Machine-learning estimates, not calculations

compound	method	work of separation [J/m²]
molybdenum dioxide (101) [P4₂/mnm] on a TbMg(110) [Pm3̄m] substrate	ML-estimated r2SCAN+rVV10	3.62